In place of calculations or measurements, all entries below give a machine-learned model's estimate of what the named method would yield. Some random noise has been added.

With the surrogate DFT-HSE06 functional, the pairing energy (positive = bound) for neutral pair from neutral constituents for Zn on Si's site next to interstitial Ni in diamond cubic Si (Fd-3m) works out to about 1.6 eV.
Method: surrogate DFT-HSE06; property: binding energy (positive if they attract) (between neutral defects); structure: Ni(Si)-Fe(i) in diamond cubic elemental silicon (Fd-3m); value: about 1.6 eV.
Within the surrogate DFT-HSE06 approximation, the incremental interstitial binding energy for diamond-cubic germanium (Fd-3m, #227) containing carbon at an interstitial site attached to the B2V cluster (remark: all defects neutral) takes the value about 4.22 eV.
Checked the surrogate DFT-HSE06 binding energy of the complex (neutral defects, energy cost of separating the pair) for a defect pair of Be replacing Ge and an interstitial Pt atom (Be_Ge–Pt_i) in zinc-blende Si0.5Ge0.5 (F-43m, ordered alloy phase) and got about 1.6 eV.
